* La3(BO3)S3 [P-1]: ML-r2SCAN hole DOS effective mass 1.5 m_0
* orthorhombic Y4GeO8 [Pnma, no. 62]: ML-r2SCAN electronic contribution to the polarizability 20 Å³ per formula unit
* tetragonal O2Pd4AuSc3 [P-4m2, no. 115]: ML-r2SCAN reflectance (λ = 633 nm) 44 %
* orthorhombic Co3Pd2Sr [Cmcm, no. 63]: ML-r2SCAN ε″ (interband, 3 eV) 11